Estimates from a network trained on simulations for possibly hypothetical materials (not simulated directly).

With ML-HSE06, we obtain for Li6TiSi9Ge2O27 [P63/m] a predicted smallest direct band-gap energy E_g,dir of 5.36 eV. Calculations on Rb₂CrO₃(SO₄) [P2₁/c, #14] with ML-r2SCAN yield a predicted smallest direct band-gap energy E_g,dir of 2.75 eV. With ML-r²SCAN+U, we obtain for CsPu(SeO₃)₂ [C2/c, #15] a predicted smallest direct band-gap energy E_g,dir of 1.92 eV. Calculations on GaN₃Sn₂(SiO₄)₆ [R3, #146] with ML-HSE06 yield a predicted smallest direct band-gap energy E_g,dir of 4.40 eV.